Values estimated by a neural network for possibly hypothetical materials

Calculations on Sc on the Ge site in scandium pyrogermanate (Sc2Ge2O7) [Fd-3m, no. 227] (growth conditions giving the lowest defect formation energy) with ML-r2SCAN with HSE06 band edges (remark: further charges may be stable) yield a defect formation energy at mid-gap of 1.28 eV.
With ML-r2SCAN+rVV10 with HSE06 band edges, we obtain for ML Sb2Te3 in contact with As (0001) (remark: this method failed a lab check) an n-type barrier height of -0.11 eV.
With ML-r2SCAN+rVV10, we obtain for CsNaPdTe2 [Imm2, no. 44] a G-modulus of 12.0 GPa.
Calculations on NaCa3Mn4HSi8O23 [P1, no. 1] with ML-r2SCAN+U+rVV10 (remark: without LO-TO splitting) yield a highest-frequency Γ mode without LO–TO splitting of 1449 1/cm.
Calculations on a neutral Sc vacancy in Sc4PNS2 [P2/m] (Sc-rich) with ML-DFT (r2SCAN) yield an E_form of 2.53 eV.
With ML-DFT (r2SCAN), we obtain for amorphous silicon lithium oxynitride (Si0.68Li0.32O0.652N0.578) (remark: a learned potential made the glass) a DC dielectric constant of 7.19.
Calculations on ordered SrHf0.375Zr0.625O3 [R-3m, no. 166] with ML-DFT (r2SCAN) yield an ε_s of 51.9.
With ML-r2SCAN+rVV10 with HSE06 band edges, we obtain for an YRh2 (110) contact on Bi2Te3 (0001) (remark: this method failed a lab check) an n-type barrier height of -0.45 eV.
Calculations on BaSnP2 [C2/c, no. 15] (T = 300 K) with ML-r2SCAN+rVV10 yield a κ_lat without phonon-isotope scattering of 1.12 W m-1 K-1.
Calculations on the In0.125Ga0.875As0.9375Sb0.0625/GaAsP (P fraction 0.6875) heterojunction, strained to GaAs (001) with ML-HSE06 with spin–orbit coupling (remark: this method failed a lab check) yield a valence band offset E_v(In0.125Ga0.875As0.9375Sb0.0625) − E_v(GaAs0.3125P0.6875) of 0.35 eV.
With ML-DFT (r2SCAN), we obtain for Sc2SnS (11-20) [R3m, no. 160] a WF of 3.26 eV.
Calculations on a-S0.32As0.27Ge0.16Se0.13Ga0.12 with an ML model of a learned potential yield a mass density of 3.90 g/cm³.
With ML-DFT (r2SCAN), we obtain for YMo4Ge6 [I-42m] an estimated bandgap energy of 0.00 eV.
Calculations on FeGe/InAlAs2 (001) with ML-DFT (r2SCAN) yield an interfacial energy σ of 1.51 J m⁻².
Calculations on a Cu atom occupying a Mg lattice site in ordered MgSn0.5Si0.5Sb2 [I-4, no. 82] (growth conditions giving the lowest defect formation energy) with ML-r2SCAN with HSE06 band edges (remark: further charges may be stable) yield a defect formation energy at mid-gap of 0.51 eV.
With ML-DFT (r2SCAN), we obtain for a-Al0.48Sr0.29Si0.23O1.47 (remark: a learned potential made the glass) an estimated E_g including tail states of 4.14 eV.
With ML-hybrid DFT (HSE06), we obtain for Ba(GaH4)2 (111) [Fddd, no. 70] (from the bulk band edges) an IP of 7.08 eV.
With ML-r2SCAN+rVV10, we obtain for a-SiBNH (atomic ratio Si:B:N:H = 34:16:23:27, 2.124 g/cc) (remark: a learned potential made the glass) an E_form of -0.35 eV/atom.
With ML-DFT (r2SCAN), we obtain for Hf12Sc6TiSn9C17 [C2/c, no. 15] an unscreened plasma frequency of 3.57 eV.
With ML-DFT (r2SCAN), we obtain for BiGeSbO6 [P312, no. 149] a r2SCAN high-frequency relative permittivity of 4.55.
Calculations on Na2Sn2Ge2O7 [P2_1, no. 4] (temperature: 300) with ML-DFT (r2SCAN) yield a lattice contribution to the thermal conductivity at room temperature (directional average, single isotope per element, r2SCAN + BTE) of 1.66 W m-1 K-1.
With ML-hybrid DFT (HSE06), we obtain for La3Ce2USe15 [Cmc21] an estimated bandgap energy of 0.52 eV.
Calculations on Co4Ge3As [Cm, no. 8] with ML-DFT (r2SCAN) yield a formation enthalpy of -0.06 eV/atom.
Calculations on a Mn atom occupying an Y lattice site in Sr6Y2Al4O15 [C2, no. 5] with ML-r2SCAN with HSE06 band edges (remark: further charges may be stable) yield an E(+1/0) - E_VBM of 1.77 eV.